tetragonal Ca4Sb2O(001) on tetragonal Ga2AsP(001) [zincblende (100)] | ML-r2SCAN+rVV10 with HSE06 band edges | valence offset (film less substrate) 0.21 eV